Predictions of a model fitted to DFT (not calculations).

When a (102) slab of Mn2InTi2TaO10 (Pbcm) is calculated with ML-r2SCAN, the ionization potential (IP) is 5.05 eV.
We ran ML-r2SCAN on a (11-1) slab of CsKSnS3 (C2/m) and found that its ionization potential (IP) is 4.89 eV.
We ran ML-r2SCAN on a (102) slab of KLi4Mg2GaTe6 (I-42m) and found that its ionization potential (IP) is 5.08 eV.
When a (0001) slab of InSbTeSBr (R-3m) is calculated with ML-r²SCAN+rVV10, the ionization potential (IP) is 5.64 eV.
We ran ML-r2SCAN on the (10-14) surface of YCr(BO3)2 (R-3) and found that its ionization potential (IP) is 5.76 eV.
We ran ML-r²SCAN+rVV10 on a (010) slab of Cs5ReO6 (C2/m) and found that its ionization potential (IP) is 2.78 eV.
We ran ML-r²SCAN+rVV10 on a (100) slab of Cs12Cu4Si3Bi10S29 (P4_2/mnm) and found that its ionization potential (IP) is 4.05 eV.
We ran ML-r2SCAN on a (001) slab of CaNdMnO4 (P-1) (remark: 4f levels left out) and found that its ionization potential (IP) is 3.82 eV.